Properties predicted by machine learning

When MgIr on top of a-Al2O3 is calculated with ML-r²SCAN (remark: a learned potential made the glass), the work of separation W_sep without relaxation is 2.1 J m-2.

We ran ML-r²SCAN on Mo3Al on top of a-HfO2 (remark: a learned potential made the glass) and found that its work of separation W_sep without relaxation is 2.3 J m-2.

When InTc on amorphous ZrO2 is calculated with ML-r²SCAN (remark: a learned potential made the glass), the work of separation W_sep without relaxation is 0.5 J m-2.

When BaRu on top of a-SiO2 is calculated with ML-r²SCAN (remark: a learned potential made the glass), the work of separation W_sep without relaxation is 2.0 J m-2.